1. NaLaCuMoO6 (P21/m): ML-hybrid DFT (HSE06) magnetisation 0.000 T